# Surrogate-model predictions for real and hypothetical materials

Sr2GdAl3O8 (space group R3m) | ML-r2SCAN shifted to the HSE06 gap | Abbe's number: 55
KCa2ReN4 (space group Pmn21) | ML-r2SCAN shifted to the HSE06 gap | Abbe's number: 15
Rb3KSb2O5 (space group Cm) | ML-r2SCAN shifted to the HSE06 gap | Abbe's number: 20
NaLi3TiTe4 (space group P-43m) | ML-r2SCAN shifted to the HSE06 gap | Abbe's number: 6.1
Na2La2Ti3O10 (space group Cm) | ML-r2SCAN shifted to the HSE06 gap | Abbe's number: 26
LaY3O6 (space group P21/c) | ML-r2SCAN shifted to the HSE06 gap | Abbe's number: 43
Rb2AgYF6 (space group Fm-3m) | ML-r2SCAN shifted to the HSE06 gap | Abbe's number: 77
Lu6Sn3Bi4O21 (space group Cm) | ML-r2SCAN shifted to the HSE06 gap | Abbe's number: 27
Cs3YbFe4Se3O6 (space group Pnma) | ML-r2SCAN+U shifted to the HSE06 gap | Abbe's number: 10
ReBrCl3 (space group C2/m) | ML-r2SCAN+rVV10 shifted to the HSE06 gap | Abbe's number: 7
RbGaBP2O8(OH) (space group P21/c) | ML-r2SCAN shifted to the HSE06 gap | Abbe's number: 86
KUCl4 (space group P-1) | ML-r2SCAN+U shifted to the HSE06 gap | Abbe's number: 11
TlSrAlS4 (space group P-4n2) | ML-r2SCAN+rVV10 shifted to the HSE06 gap | Abbe's number: 10
CsEuCl3 (space group R3c) | ML-r2SCAN+rVV10 shifted to the HSE06 gap | Abbe's number: 22
MgNiWO4 (space group Imma) | ML-r2SCAN+U shifted to the HSE06 gap | Abbe's number: 13
C12H15Br3SrO5V (space group P21) | ML-r2SCAN+rVV10 shifted to the HSE06 gap | Abbe's number: 36
Ca(VO)2(PO4)2 (space group P21/c) | ML-r2SCAN+U shifted to the HSE06 gap | Abbe's number: 30
C12H16NiN6O2W2 (space group P-1) | ML-r2SCAN+rVV10 shifted to the HSE06 gap | Abbe's number: 19
C12H7Br3O (space group P-1) | ML-r2SCAN+rVV10 shifted to the HSE06 gap | Abbe's number: 15
Ac13Gd3O24 (space group P1) | ML-r2SCAN shifted to the HSE06 gap | Abbe's number: 38
C24H26Br2CoN4O16 (space group P-1) | ML-r2SCAN+rVV10 shifted to the HSE06 gap | Abbe's number: 22
Ca2HgCl6 (space group C2/m) | ML-r2SCAN+rVV10 shifted to the HSE06 gap | Abbe's number: 30
Rb3NaZn2H8 (space group P-3m1) | ML-r2SCAN shifted to the HSE06 gap | Abbe's number: 27
Ca6HoSc(BO3)6 (space group R-3) | ML-r2SCAN shifted to the HSE06 gap | Abbe's number: 63
RaAl2Sb2O7 (space group R32) | ML-r2SCAN shifted to the HSE06 gap | Abbe's number: 27
Rb2C6O3F7 (space group C2/c) | ML-r2SCAN+rVV10 shifted to the HSE06 gap | Abbe's number: 27
Ni5(S2O5)2(HSO3)2Cl4 (space group C2/c) | ML-r2SCAN+U shifted to the HSE06 gap | Abbe's number: 36
SrNbF7 (space group P21/m) | ML-r2SCAN shifted to the HSE06 gap | Abbe's number: 63
ZrTi6Ir2Pb3O15 (space group P21/c) | ML-r2SCAN+rVV10 shifted to the HSE06 gap | Abbe's number: 10
RbPO3 (space group P-1) | ML-r2SCAN shifted to the HSE06 gap | Abbe's number: 80
H7C14S2Br2N3Cl2 (space group P21/c) | ML-r2SCAN+rVV10 shifted to the HSE06 gap | Abbe's number: 13
FrTl2InCl6 (space group P21/c) | ML-r2SCAN+rVV10 shifted to the HSE06 gap | Abbe's number: 27